C7H4EuO5P [No. 33] by ML-r²SCAN+rVV10 → vibrational free energy F_vib at T = 50 K 160.9 meV atom⁻¹
SrSO4 [No. 63], native O interstitial (O_i), optimal growth conditions for forming the defect by ML-r²SCAN with HSE06 band edges (remark: further charges may be stable) → ΔE_f(q = +2) with the Fermi energy at the VBM 2.20 eV
Ba3Ca2RuO9 [P-3m1] by ML-r²SCAN+U → A^U 0.174
Ir6Al5Sn [No. 65] by ML-r2SCAN meta-GGA → Fermi velocity v_F (rms) 8.2 ×10⁵ m/s
Cs2CaSnBr6 [No. 123] by ML-r²SCAN shifted to the HSE06 gap + spin-orbit coupling → photon energy hν at the 10 per micron onset of direct absorption 2.11 eV
Ba14In4Rh2Au5 [P21/c] by ML-r2SCAN meta-GGA → ħω_p,min 1.07 eV
Ga2TeS2 [No. 109], neutral vacancy on the Te sublattice (V_Te), Te-rich growth conditions by ML-r²SCAN+rVV10 → formation energy without structural relaxation 3.04 eV
CaLa2Cu [P4/mmm] by ML-r2SCAN meta-GGA → imaginary dielectric function ε_2 (interband only) at 1.5 eV 21.9